TiWC2 (P63/mmc), (10-10) surface by ML-DFT (r2SCAN) => surface energy 2.9 J/m2
(111) YCu6Al5 surface (#70) by ML-DFT (r2SCAN) => surface energy 1.5 J/m2
(31-1) Cs2MnF4 surface (#12) by ML-r2SCAN+rVV10 => surface energy 0.4 J/m2
(20-3) LaZnInCu2 surface (#5) by ML-DFT (r2SCAN) => surface energy 1.1 J/m2